Calculated results with some random noise added

## o-hafnium dioxide (No. 29), La–Y defect pair (La_Hf–Y_Hf)
approximate DFT-HSE06 results
E_bind (energy released on pairing) for EF at the CBM: -0.46 eV

## beta-gallia, O self-interstitial (O_i)
approximate DFT-HSE06 results
(0/-2) charge transition level below the CBM: 0.77 eV

## monoclinic IGZO (No. 10), Sn–Zn defect pair (Sn_In–Zn_Ga), chemically ordered alloy
approximate DFT-HSE06 results
(+1/0) charge transition level above the VBM: 0.25 eV

## bixbyite indium sesquioxide (No. 206), Cl_i migration, q = +1
approximate DFT-r2SCAN results
migration barrier for 3D percolation: 1.33 eV

## hexagonal lanthanum(III) oxide (No. 164), F–Zr defect pair (F_O–Zr_La)
approximate DFT-HSE06 results
remark: a level of F_O–Zr_La(-2) may be missing
(-1/-2) charge transition level above the VBM: 5.09 eV

## GaAs (F-43m), Ca migration by the vacancy mechanism, zinc-blende, on Ga's site, paired with a vacancy of Ga, charge -4
approximate DFT-r2SCAN results
remark: The guest and the vacancy have formal charges of one sign, so they may repel, and be kept together only by the definition; The r2SCAN search in 216 sites also met a path whose top is at only about 1.9 eV; The lowest form's or the saddle's largest moves, in the smaller cell and then in HSE06, add up to over 0.8 Å, so HSE06's value is less sure
migration barrier for 3D percolation: 1.82 eV

## alpha-Al2O3 (R-3c), C on O's site next to Ga on Al's site
approximate DFT-HSE06 results
E_bind (energy released on pairing) for (C_O-Ga_Al)[+3] formed from C_O[+3] + Ga_Al[0]: 0.33 eV

## beta-silicon nitride, Ge–Ge defect pair (Ge_Si–Ge_Si)
approximate DFT-HSE06 results
remark: Ge_Si–Ge_Si(-4) has rearranged away from the named sites; Ge_Si–Ge_Si(-4) may not be converged; some electrons of Ge_Si–Ge_Si(-4) may be the host's own
E_bind (energy released on pairing) for (Ge_Si-Ge_Si)[-4] formed from Ge_Si[-2] + Ge_Si[-2]: -1.68 eV

## 2H-aluminum nitride, Ga–O defect pair (Ga_Al–O_N)
approximate DFT-HSE06 results
E_bind (energy released on pairing) for (Ga_Al-O_N)[-1] formed from Ga_Al[0] + O_N[-1]: 1.45 eV

## Cu2O (Pn-3m), Cl on O's site next to N on O's site
approximate DFT-HSE06 results
remark: Cl_O–N_O can rearrange into a lower defect
E_bind (energy released on pairing) for (Cl_O-N_O)[0] formed from Cl_O[+1] + N_O[-1]: 0.64 eV

## fluorite calcium fluoride, La–H defect pair (La_Ca–H_i)
approximate DFT-HSE06 results
remark: La_Ca–H_i(+2) is lower with its parts further apart
(+2/0) charge transition level above the VBM: 4.98 eV

## zinc-blende gallium(III) phosphide (No. 216), Co_i migration, q = 0, unpaired electrons: 1
approximate DFT-r2SCAN results
remark: The search reached its limit of time before it had tried every likely hop, so a lower path is likelier than usual
migration barrier for 3D percolation: 0.06 eV

## h-BN (P63/mmc), Al on B's site next to Be on B's site
approximate DFT-HSE06 results
E_bind (energy released on pairing) for (Al_B-Be_B)[+1] formed from Al_B[0] + Be_B[0] + h⁺: 0.83 eV

## monoclinic ordered Hf0.5Zr0.5O2 (No. 7), La–Ta defect pair (La_Hf–Ta_Hf), chemically ordered alloy
approximate DFT-HSE06 results
E_bind (energy released on pairing) for (La_Hf-Ta_Hf)[+1] formed from La_Hf[0] + Ta_Hf[+1]: 0.02 eV

## beta-silicon carbide, Al–Al defect pair (Al_Si–Al_Si)
approximate DFT-HSE06 results
(0/-1) charge transition level above the VBM: 0.76 eV

## rutile titania, Al–vacancy defect pair (Al_Ti–V_O)
approximate DFT-HSE06 results
remark: sensitive to the host's soft mode
(+2/+1) charge transition level above the VBM: 0.41 eV